Estimates, from a fitted model

Columns: ML-estimated fundamental band gap [eV]; ML-estimated formation enthalpy [eV atom⁻¹]; ML-estimated highest phonon frequency [meV]; ML-estimated Debye temperature [K]
K₁.₃Na₀.₇VPO₆ 2.97 -2.50 150 386
VCu₂AgSe₄ 1.09 -0.46 43 204
BeCsCeSe₃ 2.50 -1.68 56 178
TlBiP₁.₈₈Sb₀.₁₂Se₆ 1.32 -0.27 57 157
InSb0.1P0.9 1.12 -0.32 40 286
Pb₂SeF₂ (R-3m) 2.00 -1.61 33 191
Te₀.₁₅Sn₀.₈₅Br₂ 2.69 -0.79 26 124
BaAl1.92In0.08SiS6 3.93 -1.48 75 303
GaAgP₂Se₅.₉₄S₀.₀₆ 1.91 -0.32 58 188
La₀.₅Eu₁.₅Mn₂Se₂O₃ 1.19 -2.38 59 274
BaGe₃Sb₃Pt (Im-3) 0.42 -0.48 29 227
TbIn₃S₅.₆₄Cl₀.₃₆ 1.53 -1.17 43 262
LaNaTe₂ 2.33 -1.57 19 179
K3NaMn0.95Cd0.05Cl6 4.96 -2.06 31 241
Ba0.5Sr0.5SiO3 6.53 -3.38 130 414
Tl3SbS2.1Se0.9 1.52 -0.36 38 121